These calculated values have been blurred a little, so none is exact

Task: estimate the approximate HSE06 result for the 1NN complex of substitutional C on the O site with the N-on-O substitution in α-Al2O3.
Answer: (-2/-3) level measured from the valence band maximum 5 eV

Task: estimate the approximate HSE06 result for a complex of Ta at a Hf site and a N_i interstitial in monoclinic HfO2 (space group P21/c) (remark: Ta_Hf–N_i can rearrange into a lower defect).
Answer: transition level above valence band (-3/-4) 5.82 eV